Estimated by a model fitted to DFT

Crystal & Symmetry & Case & Theory & Result \\
\hline
quartz-type GeO2 & - & Cr on interstitial sites, q = +1 & ML-HSE06 & migration barrier 0.3 eV \\
InP & - & 0 state of Cd in interstitial configuration, zinc-blende & ML-HSE06 & migration barrier 0.86 eV \\
AlAs & - & 0 state of Sb interstitial, zinc-blende & surrogate r2SCAN & migration barrier 1.04 eV \\
SiC & P63mc & Mn_C-V_C pair carrying total charge 0, 4H & ML-r2SCAN & migration energy 4.44 eV \\
ZnO & - & +3 state of Nb atom at an interstitial site, wurtzite & ML-estimated HSE06 & migration enthalpy 1.23 eV \\
CaF2 & Fm-3m & interstitially diffusing I, q = +1, fluorite-type & ML-predicted r2SCAN & migration enthalpy 1.14 eV \\
HfO2 & - & diffusing S interstitials, q = 0, monoclinic & estimated r2SCAN & diffusion barrier 1.85 eV \\
zinc-blende GaAs & - & mobile interstitial Co [0] & ML-r2SCAN & migration barrier 0.29 eV \\